Machine-learning estimates, not calculations

| Compound | Theory | Remark | Result |
|---|---|---|---|
| FeAl3Si2(001) covered by AuZn(110) | estimated r2SCAN+rVV10 | - | ideal work of separation (W_sep) 2.78 J m-2 |
| BaTiF6(01-12) covered by Ti3Se4(10-10) | estimated r2SCAN+rVV10 | this method failed a lab check: work of separation | ideal work of separation (W_sep) 0.91 J m-2 |
| F-43m AgI(110) on P6322 BaAl2O4(0001) | estimated r2SCAN+rVV10 | - | ideal work of separation (W_sep) 0.52 J m-2 |
| HoTl(111) covered by BaPd(010) | estimated r2SCAN+rVV10 | - | ideal work of separation (W_sep) 1.34 J m-2 |
| Pm-3m LaCd(110) on Fm-3m Ag(100) | estimated r2SCAN+rVV10 | - | ideal work of separation (W_sep) 2.02 J m-2 |
| LiO(11-20) covered by Sr2B2O5(001) | estimated r2SCAN+rVV10 | - | ideal work of separation (W_sep) 1.5 J m-2 |
| Li(110) on MgWO4(−111) (wolframite structure) | estimated r2SCAN+rVV10 | this method failed a lab check: a work of adhesion's change between two substrates | separation work 1.68 J m-2 |
| I4/mmm Pt2Si(101) on R-3m KHoS2(0001) | estimated r2SCAN+rVV10 | this method failed a lab check: work of separation | ideal work of separation (W_sep) 0.52 J m-2 |
| Rh2O3(100) covered by AlInN2(010) [wurtzite (10-10)] | estimated r2SCAN+rVV10 | - | ideal work of separation (W_sep) 1.93 J m-2 |
| Cu3Au(111) on a Hf-terminated HfB2(0001) substrate | estimated r2SCAN+rVV10 | this method has passed no lab check, and failed one on pairs that react | separation work 4.21 J m-2 |
| Ti(0001) on a Sr-terminated SrVO3(001) substrate | estimated r2SCAN+rVV10 | this method has passed no lab check, and failed one on pairs that react | separation work 1.77 J m-2 |
| ScF3(100) covered by YSe(100) | estimated r2SCAN+rVV10 | this method failed a lab check: work of separation | ideal work of separation (W_sep) 0.71 J m-2 |
| SrPd2(100) covered by ScAl3(100) | estimated r2SCAN+rVV10 | - | ideal work of separation (W_sep) 3.28 J m-2 |
| Au(111) covered by TbMg(111) | estimated r2SCAN+rVV10 | - | ideal work of separation (W_sep) 3.06 J m-2 |
| In(101) on a Zr-terminated ZrB2(0001) substrate | estimated r2SCAN+rVV10 | this method has passed no lab check, and failed one on pairs that react | separation work 3.03 J m-2 |
| Ca(100) covered by TiIr3(111) | estimated r2SCAN+rVV10 | - | ideal work of separation (W_sep) 2.64 J m-2 |